Surrogate-model predictions

ML-estimated HSE06 gives C on Si's site next to interstitial vanadium (V, which isn't a vacancy) in diamond cubic Si [Fd-3m] an Eb (neutral defects, positive = bound) of 0.26 eV.

ML-estimated HSE06 predicts that the Cl_O-Nb_In complex in bixbyite In2O3 [Ia-3] has a binding energy (positive if they attract) (Cl_O(+1) + Nb_In(+2) → Cl_O–Nb_In(+3)) of -0.9 eV.

ML-predicted HSE06 predicts that Ta on the Al sublattice and Ni at an interstitial site side by side in corundum (Al2O3) has a binding energy (positive if they attract) (between neutral defects) of 1.16 eV.

ML-predicted HSE06 gives a nearest-neighbor pair of a P atom occupying a Si site and a Cl atom occupying a C site in 3C-SiC a binding energy for all-neutral constituents of 0.87 eV.

ML-estimated HSE06 gives the Ta-on-Al substitution directly beside substitutional Zn on the La site in rhombohedral perovskite LaAlO3 a binding energy (positive if they attract) (Ta_Al(+2) + Zn_La(-1) → Ta_Al–Zn_La(+1)) of 0.77 eV.

ML-estimated HSE06 gives Nb on Hf's site next to interstitial F in monoclinic HfO2 (remark: shallow levels aren't counted) a E(-1/-2) − E_VBM of 4.68 eV.

estimated HSE06 gives Ca on Al's site next to interstitial Ni in wurtzite AlN [P63mc] a binding energy for Ca_Al(-1) + Ni_i(+1) → Ca_Al–Ni_i(0) of 0.95 eV.

surrogate HSE06 gives the nearest-neighbour pair of Sr occupying one Mg site and Mg on the O sublattice in MgO [Fm-3m] (remark: shallow levels aren't counted) a E(+4/+2) − E_VBM of 2.54 eV.

estimated HSE06 gives a complex of an Y_Ca substitution and a missing Ca atom in fluorite CaF2 (remark: shallow levels aren't counted) a ε(+1/0) above the valence band maximum of 1.35 eV.

ML-predicted r2SCAN gives mobile interstitial Cr with charge +1 in C [Fd-3m] (diamond-cubic) a migration energy of 2.05 eV.

ML-predicted HSE06 predicts that Mg on Ga's site next to interstitial Ga in beta-Ga2O3 has a complex binding energy, Mg_Ga(-1) + Ga_i(+3) → Mg_Ga–Ga_i(+2) of 2 eV.

surrogate HSE06 gives a complex of an interstitial O atom and an interstitial Cr atom at nearest-neighbour separation in monoclinic ZrO2 an energy gain upon Cr_i(+2) + O_i(-2) → Cr_i–O_i(0) of 1.38 eV.

estimated HSE06 gives diffusing W interstitials in the +4 charge state in In0.5Ga0.5As, with In and Ga in alternate (001) planes (the real alloy is mostly random) a migration energy of 1.5 eV.

surrogate HSE06 gives the nearest-neighbour configuration of one As atom in place of a host B atom and an extra Cu atom between lattice sites in cubic BAs a neutral complex dissociation energy of 0.9 eV.

ML-predicted HSE06 gives the Cl_S-Sr_Mo pair in bulk 2H-MoS2 a binding energy, neutral complex from neutral partners of 1.79 eV.

ML-r2SCAN gives Co on interstitial sites with charge 0 in bulk hexagonal BN a long-range migration barrier of 0.14 eV.